Properties predicted by machine learning for possibly hypothetical materials (not first-principles results):

Task: estimate the ML-r2SCAN+rVV10 with HSE06 band edges result for ML InSe supported on Fe(110) (remark: this method failed a lab check).
Answer: barrier height Φ<sub>Bn</sub> 0.65 eV

Task: estimate the ML-r2SCAN+rVV10 with HSE06 band edges result for ML WSSe (S side down) supported on Co(10-10) (remark: this method failed a lab check).
Answer: barrier height Φ<sub>Bn</sub> 0.56 eV

Q: What does ML-r2SCAN+rVV10 with HSE06 band edges give for ML SnS supported on Cr(100) (remark: this method failed a lab check)?
A: The barrier height Φ<sub>Bn</sub> is 0.82 eV.

Task: estimate the ML-r2SCAN+rVV10 with HSE06 band edges result for monolayer Bi2Te3 on Ir(111) (remark: this method failed a lab check).
Answer: barrier height Φ<sub>Bn</sub> -0.59 eV

Q: What does ML-r2SCAN+rVV10 with HSE06 band edges give for ML SnS supported on TiTe<sub>2</sub> (remark: this method failed a lab check)?
A: The barrier height Φ<sub>Bn</sub> is 1.72 eV.

Q: What does ML-r2SCAN+rVV10 with HSE06 band edges give for ML h-BN supported on NbS<sub>2</sub> (remark: this method failed a lab check)?
A: The barrier height Φ<sub>Bn</sub> is 3.93 eV.

Q: What does ML-r2SCAN+rVV10 with HSE06 band edges give for ML ZrNCl supported on PdTe<sub>2</sub> (remark: this method failed a lab check)?
A: The barrier height Φ<sub>Bn</sub> is 0.28 eV.

Task: estimate the ML-r2SCAN+rVV10 with HSE06 band edges result for ML MoSi<sub>2</sub>N<sub>4</sub> supported on Os(0001) (remark: this method failed a lab check).
Answer: barrier height Φ<sub>Bn</sub> 0.99 eV

Q: What does ML-r2SCAN+rVV10 with HSE06 band edges give for ML TiS<sub>3</sub> supported on NbS<sub>2</sub> (remark: this method failed a lab check)?
A: The barrier height Φ<sub>Bn</sub> is 0.96 eV.

Q: What does ML-r2SCAN+rVV10 with HSE06 band edges give for monolayer PtTe2 on TiSe2 (remark: this method failed a lab check)?
A: The barrier height Φ<sub>Bn</sub> is 0.98 eV.

Task: estimate the ML-r2SCAN+rVV10 with HSE06 band edges result for ML GaTe supported on Sb(0001) (remark: this method failed a lab check).
Answer: barrier height Φ<sub>Bn</sub> 0.53 eV

Task: estimate the ML-r2SCAN+rVV10 with HSE06 band edges result for monolayer MoSi2N4 on Ru(10-11) (remark: this method failed a lab check).
Answer: barrier height Φ<sub>Bn</sub> 0.09 eV

Task: estimate the ML-r2SCAN+rVV10 with HSE06 band edges result for ML HfS<sub>2</sub> supported on Sb(0001) (remark: this method failed a lab check).
Answer: barrier height Φ<sub>Bn</sub> 0.24 eV

Q: What does ML-r2SCAN+rVV10 with HSE06 band edges give for ML GaSe supported on Td-MoTe<sub>2</sub> (remark: this method failed a lab check)?
A: The barrier height Φ<sub>Bn</sub> is 1.35 eV.

Q: What does ML-r2SCAN+rVV10 with HSE06 band edges give for ML InSe supported on Mo(110) (remark: this method failed a lab check)?
A: The barrier height Φ<sub>Bn</sub> is 1.00 eV.

Task: estimate the ML-r2SCAN+rVV10 with HSE06 band edges result for ML α-In<sub>2</sub>Se<sub>3</sub> (octahedral In down) supported on TiTe<sub>2</sub> (remark: this method failed a lab check).
Answer: barrier height Φ<sub>Bn</sub> -0.12 eV